compound & space group & system & theory & remark & result \\
\hline
monoclinic MoKRbSe$_4$ & P2$_1$/m & - & ML-r2SCAN+rVV10 & - & electron effective mass 1.28 m_e \\
monoclinic Sn$_2$Be$_2$As$_3$P & C2 & $\mathrm{Al_{Sn}}$ & ML-r2SCAN with HSE06 band edges & further charges may be stable & transition level above valence band (0/-1) 0.01 eV \\